Properties predicted by machine learning for possibly hypothetical materials (not simulated directly):

amorphous La₀.₅₅Ta₀.₄₅O₁.₉₅ was studied in ML-r²SCAN+rVV10 (remark: a learned potential made the glass), where its elastic modulus (E) equals 85 GPa.